Estimates for ideal, clean interfaces

a Cu₃TaSe₄(110)/KAuO₂(001) stack was studied in estimated r2SCAN+rVV10, where its work of separation equals 0.3 J/m².
Pnma Ni2Si(001) on Im-3m Ra(110) was studied in estimated r2SCAN+rVV10, where its work of separation equals 2.1 J/m².
an orthorhombic CaSnO₃(001)/CuInS₂(110) stack was studied in estimated r2SCAN+rVV10, where its work of separation equals 1.1 J/m².
Within estimated r2SCAN+rVV10, R-3 MgPdF6(01-12) on R-3c LaAlO3(10-14) is found to have a work of separation of 1.7 J/m².
Within estimated r2SCAN+rVV10, a Mg(0001)/SrTa₂O₆(100) stack (remark: this method failed a lab check: work of separation) is found to have a work of separation of 0.8 J/m².
a TaB(001)/CaAg(010) stack was studied in estimated r2SCAN+rVV10, where its work of separation equals 2 J/m².
Zn(0001) bonded to rutile-structured ZnF₂(100) was studied in estimated r2SCAN+rVV10 (remark: this method has passed no lab check, and failed one on pairs that react), where its work of separation equals 0.3 J/m².
a TbMg(100)/cubic CsPbBr₃(100) stack was studied in estimated r2SCAN+rVV10 (remark: this method failed a lab check: work of separation), where its work of separation equals 2 J/m².
Within estimated r2SCAN+rVV10, a ScPd₃(111)/NdBO₃(011) stack (remark: this method failed a lab check: work of separation) is found to have a work of separation of 1.5 J/m².
a Pt₂B(0001)/ZrSi₂(001) stack was studied in estimated r2SCAN+rVV10, where its work of separation equals 3.7 J/m².
Within estimated r2SCAN+rVV10, a LuIr₂(111)/Cu₃Au(110) stack is found to have a work of separation of 3.5 J/m².
a β-MoTe₂(001)/RbTmS₂(101̄4) stack was studied in estimated r2SCAN+rVV10 (remark: this method failed a lab check: work of separation), where its work of separation equals 0.3 J/m².